Fe3Tl5F14 (P21/c); ML-r²SCAN+U; linear pressure coefficient of Eg -64 meV/GPa